# Machine-learning estimates for materials that may not exist (not calculations)

formula & space group & system & functional & anharmonic phonon line width in % of frequency (heat-capacity-weighted average) \\
\hline
RbCuZrSe2S & Cmcm & 300 K & ML-r2SCAN meta-GGA & 3.77 \\
NaRhO2 & Cmcm & 300 K & ML-r2SCAN meta-GGA & 1.06 \\
CsMg2Fe3F14 & Pm & 300 K & ML-r²SCAN+U & 4.72 \\
CsGeIO6 & P-1 & 300 K & ML-r2SCAN meta-GGA & 1.62 \\
YOF & R-3m & 300 K & ML-r2SCAN meta-GGA & 2.19 \\
Ca3Nb4O12F2 & C2/c & at 300 K & ML-r2SCAN meta-GGA & 4.00 \\
SrB2S4 & P21/c & 300 K & ML-r2SCAN meta-GGA & 1.48 \\
AgZn6Al17O32 & P-42m & at 300 K & ML-r2SCAN meta-GGA & 1.19 \\
ordered In0.125Al0.875Sb & F-43m & 300 K & ML-r²SCAN+rVV10 & 0.30 \\
BaSr2Ge3S6 & Pmc21 & at 300 K & ML-r²SCAN+rVV10 & 3.51 \\
Ba2Y2S5 & Cmcm & at 300 K & ML-r²SCAN+rVV10 & 2.29 \\
TmCuW2O8 & P2/c & 300 K & ML-r2SCAN meta-GGA & 4.33 \\
Cd2TiO4 & Pnma & 300 K & ML-r2SCAN meta-GGA & 3.20 \\
BaH2 & P42/mnm & 300 K & ML-r2SCAN meta-GGA & 3.39 \\
rock-salt SrPo & - & 300 K & ML-r²SCAN+rVV10 & 1.11 \\
AlTaWO7 & Pnna & at 300 K & ML-r2SCAN meta-GGA & 1.89 \\